Calculated results with some random noise added

wurtzite AlN, O-on-N substitution next to the N vacancy by approximate HSE06 -> binding energy (positive if they attract) (between neutral defects) 1.78 eV